Surrogate-model predictions

We ran ML-predicted r²SCAN+rVV10 on an InTe(100) (Fm$\bar{3}$m)/Rb$_{2}$P$_{3}$(111) (Fmmm) junction (remark: this method failed a lab check: work of separation) and found that its work of separation is 0.48 J/m².
When Fd-3m LaRu2(111) on Fm-3m Co2MnAl(111) is calculated with ML-predicted r²SCAN+rVV10, the work of separation is 3.51 J/m².
We ran ML-predicted r²SCAN+rVV10 on a LaSe(100) (Fm$\bar{3}$m)/TiSe(10$\bar{1}$0) (P6$_{3}$/mmc) junction and found that its work of separation is 0.94 J/m².
When an Y$_{4}$C$_{5}$(100) (Pbam)/ZnS(10$\bar{1}$0) (P6$_{3}$mc) [4H polytype] junction is calculated with ML-predicted r²SCAN+rVV10 (remark: this method failed a lab check: work of separation), the work of separation is 1.81 J/m².
We ran ML-predicted r²SCAN+rVV10 on P42/mmc PtS(101) on P21/m ZrS3(001) and found that its work of separation is 0.41 J/m².
When a K(110) coating on Mo-terminated MoB$_{2}$(0001) is calculated with ML-predicted r²SCAN+rVV10 (remark: this method has passed no lab check, and failed one on pairs that react), the work of separation is 1.09 J/m².
When a V$_{2}$C(010) (Pbcn)/Ga(001) (Cmce) junction is calculated with ML-predicted r²SCAN+rVV10, the work of separation is 3.27 J/m².
When a Cu(001) coating on RhSi(110) is calculated with ML-predicted r²SCAN+rVV10 (remark: this method has passed no lab check, and failed one on pairs that react), the work of separation is 2.94 J/m².
When a V$_{3}$Sb(110) (Pm$\bar{3}$n)/LiAlGe(110) (F$\bar{4}$3m) junction is calculated with ML-predicted r²SCAN+rVV10 (remark: this method failed a lab check: work of separation), the work of separation is 3.08 J/m².
We ran ML-predicted r²SCAN+rVV10 on a Pt$_{2}$B(0001) (P6$_{3}$/mmc)/Ti$_{4}$O$_{5}$(101) (I4/m) junction and found that its work of separation is 3.97 J/m².
When a Ta$_{2}$C(0001) (P$\bar{3}$m1)/PbI$_{2}$(0001) (P6$_{3}$mc) [4H polytype] junction is calculated with ML-predicted r²SCAN+rVV10 (remark: this method failed a lab check: work of separation), the work of separation is 0.77 J/m².
We ran ML-predicted r²SCAN+rVV10 on a TiAl(001) (P4/mmm)/GaP(100) (F$\bar{4}$3m) junction (remark: this method failed a lab check: work of separation) and found that its work of separation is 3.92 J/m².
We ran ML-predicted r²SCAN+rVV10 on P6/mmm HfB2(10-11) on Pm-3m TlBr(110) (remark: this method failed a lab check: work of separation) and found that its work of separation is 0.96 J/m².
We ran ML-predicted r²SCAN+rVV10 on a TiSe$_{2}$(0001) (P$\bar{3}$m1)/TbTe(100) (Fm$\bar{3}$m) junction and found that its work of separation is 0.91 J/m².
We ran ML-predicted r²SCAN+rVV10 on Pm-3m HfRu(110) on Ccce AuSn4(001) and found that its work of separation is 2.52 J/m².
We ran ML-predicted r²SCAN+rVV10 on a Ti$_{2}$GaC(0001) (P6$_{3}$/mmc)/LiO(10$\bar{1}$2) (P6$_{3}$/mmc) junction (remark: this method failed a lab check: work of separation) and found that its work of separation is 9.1 J/m².